Wherever a method is named below, the value is a machine-learned estimate of what it would give, not a calculation or measurement. Some random noise has been added.

The attachment energy (one extra neutral interstitial joining a neutral cluster, positive if bound) that surrogate hybrid DFT (HSE06) assigns to the complex formed when the S interstitial joins the vacancy-centred Mg3V cluster in diamond cubic silicon (Fd-3m, No. 227) is 4.9 eV.
Based on surrogate hybrid DFT (HSE06), the binding energy (positive if they attract) (between neutral defects) for the manganese–sulfur complex (Mn<sub>i</sub>–S<sub>i</sub>) in diamond-cubic germanium (Fd-3m, no. 227) is estimated at 1.5 eV.
Going by surrogate DFT (r2SCAN), the interfacial dopant segregation energy for Be on a host lattice site at the junction of tantalum digermanide and silicon(110) (remark: an idealized interface) should be -1.8 eV.
[surrogate r2SCAN+rVV10] The work of separation for the tin(100)/hafnium nitride (001) interface with F at a coverage of 0.58 ML (remark: this method has passed no lab check, and failed one on pairs that react) is 0.7 J/m^2.
Question: For the Se_Ge–Ca_Si center in zinc blende Si0.5Ge0.5 (ordered alloy), what is the binding energy (positive if they attract) (between neutral defects) in surrogate hybrid DFT (HSE06)? Answer: 2.9 eV.
For a Zn–Fe defect pair (Zn_{Si}–Fe_{Si}) in 4H-CSi, the binding energy (positive if they attract) (between neutral defects) at the surrogate hybrid DFT (HSE06) level of theory is 0.8 eV.
For the relaxed separation work (lower of the values for leaving the impurity on the film or on the substrate) for tungsten(110) deposited over an amount of H equivalent to 1 ML on V-ended trivanadium silicide (001) (remark: not checked against measurements), the surrogate DFT (r2SCAN) value is 2.7 J/m^2.
The table lists the surrogate DFT (r2SCAN) segregation energy per atom (most stable interface position minus a position inside the semiconductor) for an interface between tungsten disilicide and SiGe(110) containing Bi substituting for Si (remark: an idealized interface) as -1.0 eV.
This section concerns Pd at the Ti position neighboring Bi at the O position (PdTi–BiO) in rutile (titania), whose binding energy E_b (neutral pair from neutral constituents, > 0 is attractive) in surrogate hybrid DFT (HSE06) is 3.6 eV.
